Estimates, from a fitted model

For each compound: ML-estimated low-frequency dielectric constant; ML-estimated high-frequency dielectric constant; ML-estimated average atomic volume [Å³]; ML-estimated Vickers hardness H_V [GPa]
Nb$_4$Ag$_6$O$_{13}$: 22.0, 5.3, 13.40, 3.79
Sb$_2$ZnPdO$_8$: 12.7, 5.2, 11.25, 10.0
NdMnVO$_6$: 17.6, 4.94, 12.51, 6.6
Sr$_3$TmTa$_3$O$_{12}$: 27.6, 3.98, 13.52, 8.3
BiOBr0.49I0.51: 38.5, 7.0, 22.7, 1.39
EuO$_8$S$_2$Sb: 10.5, 3.32, 13.71, 3.75
Sr2PdSe4: 13.6, 7.8, 26.6, 2.15
Ba$_3$SrNb$_2$S$_9$: 28.2, 6.5, 26.2, 2.50
BaZnSe$_2$ (P$\bar{3}$m1): 12.8, 5.9, 27.6, 1.97
HoZnCl$_3$: 8.9, 3.47, 25.8, 1.48
AgEuMoWO8: 14.0, 4.73, 13.57, 5.1
Rb6OI4: 6.4, 2.73, 41.7, 0.59
Ti$_2$Nb$_2$O$_9$: 37.8, 5.1, 12.87, 8.4
Pb$_{0.22}$Sr$_{0.78}$MnO$_3$: 35.9, 6.2, 11.97, 7.4
CdSnP$_6$H$_{12}$O$_{12}$: 6.0, 2.72, 12.21, 2.06
potassium trivanadate (P2$_1$/m): 15.4, 4.47, 13.45, 4.33
K$_2$MgO$_{12}$P$_4$ (P4/nbm): 5.8, 2.34, 13.79, 4.30
Na$_3$LaB$_2$O$_6$: 10.6, 2.76, 12.43, 4.35
KTaAgAsO$_5$: 25.5, 3.99, 14.97, 3.96
Ba4TiN4: 21.4, 6.2, 21.7, 4.24
ZnP$_2$S$_6$: 7.3, 4.84, 23.3, 1.74
KMnMo$_3$O$_9$: 12.0, 4.56, 13.84, 6.1
CeMoPO$_6$: 12.6, 3.72, 13.23, 7.1
Ti$_3$Fe$_3$Sb$_5$O$_{17}$: 24.7, 5.1, 13.44, 4.51
PrRhFe$_2$O$_6$: 19.7, 6.2, 11.43, 9.8
CsNd$_8$I$_7$Br$_2$O$_{11}$: 11.6, 4.29, 24.4, 2.94
Ba0.11Ca0.89ZrO3: 36.1, 4.16, 13.15, 9.3
AlCoS$_3$: 12.8, 8.5, 16.81, 4.50
Mn$_2$Si$_3$O$_8$ (C2/c): 8.7, 3.01, 10.58, 8.2
TiCdSe$_3$: 38.4, 11.8, 23.3, 1.76
Ca$_5$Ta$_{2.8}$Nb$_{1.2}$O$_{15}$: 33.5, 4.23, 12.58, 7.7
NbV0.006Cu0.007BiS1.2066O2.8154 (Pnna): 64, 7.2, 16.16, 3.37